Estimated by a model fitted to DFT

InGaZnO$_4$ (space group P2/m), gallium–zirconium complex ($\mathrm{Ga_{O}}$–$\mathrm{Zr_{In}}$), an ordered alloy | ML-HSE06 hybrid DFT (remark: shallow levels aren't counted) | (2+/+) CTL above the VBM 1.95 eV